Every entry in this file is a machine-learned estimate of what the listed functional would return, not a calculated or measured result. Some random noise has been added.

Here the association energy (positive means attraction) for neutral pair from neutral constituents for Sr on the Ge site neighboring an interstitial Sc atom in zinc-blende Si₀.₅Ge₀.₅ (alloy in an ordered configuration) is given by ML-estimated HSE06 as 2.9 eV.
Evaluating the interstitial-to-cluster binding energy for diamond cubic Si (Fd-3m) containing one iron atom in an interstitial position attached to the vacancy-dopant cluster S3V (remark: all defects neutral) with ML-estimated HSE06 gives about 1.4 eV.
The ML-estimated HSE06 functional places the overall cluster binding energy (all species neutral, positive when more stable than the fully separated parts) for a monovacancy with three Te substituted in its first shell in diamond cubic Si (Fd-3m) at 8.4 eV.
ML-estimated HSE06 E_b (positive if bound) for neutral pair from neutral constituents for a Mn(Si)-Al(i) pair in silicon (Si): about 2.7 eV.
If ML-estimated HSE06 is used for a dopant-vacancy complex of composition CZn3V in Ge, the resulting overall cluster binding energy (all species neutral, positive when more stable than the fully separated parts) is 2.9 eV.
When an extra hafnium atom between lattice sites held at a vacant site bordered by two B in substitutional positions in diamond-cubic Ge (remark: all defects neutral) is treated with ML-estimated HSE06, the incremental interstitial binding energy is about 4.6 eV.
Checked the ML-estimated HSE06 binding energy (positive if they attract) (between neutral defects) for a nearest-neighbor Ag_Si–Y_Si pair in Si and got 1.9 eV.
For the binding energy of the complex (positive if bound) for neutral pair from neutral constituents for Ba(Si)-O(Ge) in zinc-blende Si0.5Ge0.5 (F-43m, ordered alloy), the ML-estimated HSE06 value is 3.9 eV.
